Neural-network predictions for materials that may not exist

Compound & Space group & Theory & Remark & Result \\
\hline
Rb$_3$HfO$_4$ (1 0 $\bar{1}$) & P2$_1$/c, No. 14 & ML-r2SCAN meta-GGA & - & ionization potential (IP) 3.32 eV \\
amorphous S76Sr24 oxide & - & ML-r2SCAN meta-GGA & a learned potential made the glass & estimated electronic band gap taking tail states into account 4.17 eV \\
C$_4$H$_8$N$_3$O$_3$P (1 0 1) & P2$_1$, No. 4 & ML-r2SCAN+rVV10 & - & ionization potential (IP) 6.28 eV \\
chalcopyrite silver aluminum telluride & - & ML-HSE06+D3 & without LO-TO splitting & highest optical phonon frequency at Γ 326 1/cm \\